ML-HSE06 + spin-orbit coupling gives In0.5Al0.0625Ga0.4375As/GaAs0.1875Sb0.8125 on In0.75Al0.25As(001) (remark: this method failed a lab check) a valence band offset ΔE_v (positive if lower in GaAs0.1875Sb0.8125) of -0.52 eV.

ML-HSE06 + spin-orbit coupling gives In0.5Ga0.5As0.4375P0.5625/InP on In0.75Al0.25As0.1875P0.8125(001) (remark: this method failed a lab check) a valence band offset ΔE_v (positive if lower in InP) of 0.22 eV.

ML-HSE06 + spin-orbit coupling gives a GaAs0.125P0.875/AlAs heterostructure on a (001) GaAs0.125P0.875 substrate (remark: this method failed a lab check) a valence band offset ΔE_v (positive if lower in AlAs) of 0.00 eV.

ML-HSE06 + spin-orbit coupling gives GaAs0.875Sb0.125/Si on Ge(110) (remark: this method failed a lab check) a valence band offset ΔE_v (positive if lower in Si) of 0.28 eV.

ML-HSE06 + spin-orbit coupling gives an In0.5625Ga0.4375As/In0.6875Al0.3125As heterostructure on a (110) InP substrate (remark: this method failed a lab check) a valence band offset ΔE_v (positive if lower in In0.6875Al0.3125As) of 0.10 eV.

ML-HSE06 + spin-orbit coupling gives In0.4375Al0.5625As/CdS0.625Se0.375 on InAs0.3125P0.6875(110) (remark: this method failed a lab check) a valence band offset ΔE_v (positive if lower in CdS0.625Se0.375) of 0.93 eV.

ML-HSE06 + spin-orbit coupling predicts that Al0.3125Ga0.6875As/In0.25Al0.75As on In0.6875Al0.3125P(001) (remark: this method failed a lab check) has a valence band offset ΔE_v (positive if lower in In0.25Al0.75As) of 0.30 eV.

ML-HSE06 + spin-orbit coupling predicts that In0.875Ga0.125As/InAs0.1875P0.8125 on InP(110) (remark: this method failed a lab check) has a valence band offset ΔE_v (positive if lower in InAs0.1875P0.8125) of 0.46 eV.